Throughout this document, values are a machine-learned model's estimates of what the named functional would produce, not calculations or measurements. Some random noise has been added.

Checked the ML-predicted HSE06 pair dissociation energy (energy needed to split the neutral pair into isolated neutral defects) for the Mo_i defect and Ru on the C sublattice side by side in C and got about 3.3 eV.
This section concerns the Mg-on-Mo substitution directly beside an extra Ti atom on the monolayer in monolayer MoSe2, whose pairing energy (isolated neutral defects minus neutral pair, positive if bound) in ML-predicted HSE06 is about 2.77 eV.
ML-predicted HSE06 puts the pair binding energy (energy of the isolated neutral defects minus that of the neutral pair) for an extra N atom between lattice sites with the Ba-on-La substitution as its nearest neighbour in La2O3 at 0.86 eV.
Based on ML-predicted HSE06, the neutral binding energy (referenced to the two isolated neutral defects, positive if pairing is favoured) for one vanadium atom in place of a host W atom as a nearest neighbour of the W monovacancy in bulk 2H-WSe2 is estimated at 0.2 eV.
For a complex of the Pd_Ti substitutional defect and the S_i defect at nearest-neighbour separation in rutile TiO2, ML-predicted HSE06 gives the pair dissociation energy (energy needed to split the neutral pair into isolated neutral defects) as 2.1 eV.
Entry for Bi occupying one O site next to interstitial Cr in ZrO2 (P21/c): ML-predicted HSE06 binding energy (drop in energy from two distant neutral defects to one neutral pair) = 2.7 eV.
Note on substitutional Ni on the Zr site and an empty Si lattice site side by side in zircon, ZrSiO4: pair dissociation energy (energy needed to split the neutral pair into isolated neutral defects) with ML-predicted HSE06 is 3.0 eV.
As for Sr substituting for Mg directly beside the Li_i defect in MgO (Fm-3m) (remark: all defects neutral), the pair binding energy with ML-predicted HSE06 comes out at 0.9 eV.
Here the pairing energy (isolated neutral defects minus neutral pair, positive if bound) for the nearest-neighbour pair of interstitial Au and Si at a site normally held by B in zinc-blende BAs is given by ML-predicted HSE06 as 1.2 eV.
As for the C-on-W substitution and Ta on the W sublattice on neighbouring sites in bulk 2H-WS2, the neutral-pair binding energy (positive when the pair is more stable than its separate neutral parts) with ML-predicted HSE06 comes out at 0.0 eV.
Estimated binding energy for Se at a site normally held by O in the first coordination shell of substitutional Cr on the Zn site in InGaZnO4 (P2/m) (remark: all defects neutral) (ML-predicted HSE06): -0.6 eV.
For the neutral-pair binding energy of interstitial Cr as a nearest neighbour of interstitial S in Ga2O3 (C2/m), ML-predicted HSE06 yields about 3.5 eV.
Based on ML-predicted HSE06, the pair dissociation energy (energy needed to split the neutral pair into isolated neutral defects) for substitutional Ti on the Zn site and the Na interstitial side by side in zinc-blende ZnTe is estimated at 0.3 eV.
Next is a pair of adjacent defects in GaAs comprising a single N interstitial and Cr occupying one Ga site, where ML-predicted HSE06 puts the neutral-state binding energy at 2.3 eV.
The predicted defect binding energy (pair and separate parts all uncharged, positive means bound) for quartz-type GeO2 containing the V_Ge defect and a single Sn atom replacing Ge as nearest neighbours, using ML-predicted HSE06, is 3.1 eV.
[ML-predicted HSE06] The complex binding energy (sum of the two neutral formation energies minus that of the neutral pair) for the nearest-neighbour configuration of a single O vacancy and Re at a site normally held by Sc in Sc2O3 is 0.1 eV.
Next is Ti at an interstitial site and the V_As defect side by side in In0.5Ga0.5As, with In and Ga in alternate (001) planes (the real alloy is mostly random), where ML-predicted HSE06 puts the binding energy (neutral pair relative to its separate neutral parts, positive if bound) at about 1.8 eV.
Within ML-predicted HSE06, the pair binding energy for one Se atom in place of a host O atom as a nearest neighbour of Pt substituting for Y in bixbyite Y2O3 (remark: all defects neutral) comes to about 1.7 eV.
